Pb3Ge2 in #166
functional: ML-r2SCAN+rVV10, from the Fermi surface
mean plasma frequency: 5.61 eV

Mg6SnAl2 in C2/m
functional: ML-r²SCAN
plasma frequency: 6.70 eV